Surrogate-model predictions

ML-predicted HSE06 gives Li in an interstitial position paired with Be on the Si site (Liᵢ–Be_Si) in 4H-SiC (remark: shallow levels aren't counted) a transition level above valence band (0/-1) of 0.49 eV.
surrogate HSE06 predicts that Ga on the Si site paired with As on the O site (Ga_Si–As_O) in low quartz (SiO₂) (remark: shallow levels aren't counted) has a transition level above valence band (-1/-2) of 5.5 eV.